Machine-learning estimates, not calculations

When a complex of beryllium on the zirconium site and zinc substituting for silicon in zircon, ZrSiO4 is calculated with ML-estimated HSE06, the neutral complex dissociation energy is 1.53 eV.